Calculated results with some random noise added

With approximate DFT-r2SCAN, we obtain for Li migration by the interstitial mechanism in Al2O3 in C2/m (θ-phase, charge +1) a migration energy barrier along the [0 1 0] direction of 0.3 eV.